Machine-learning estimates, not calculations

Compound	System	Functional	Remark	Energy of the 0/-2 transition above the valence band top [eV]
polar orthorhombic HfO2	As replacing an O atom next to Li replacing a Hf atom	estimated HSE06	shallow levels aren't counted	3.08